A fitted model's guesses for known or invented materials.

1. Ru8Te13S3 in R3, rhombohedral, V_S migration, ion charge: 2, path: the easiest: ML-HSE06 on a learned potential's paths barrier height for migration 3.0 eV
2. junction between AlAs1−xSbx (x = 0.3125) and InxGa1−xP (x = 0.875) on a (001) AlP substrate: ML-HSE06 with spin–orbit coupling (remark: this method failed a lab check) conduction-band offset (second layer minus the first layer) 0.1 eV
3. ZnTe(001) contacted by Zr3Au: ML-r2SCAN interface energy E_int 0.1 J/m²
4. Pt2SnTe2 bilayer: ML-r2SCAN+rVV10 (remark: this method failed a lab check) separation energy per unit area 0.56 J/m²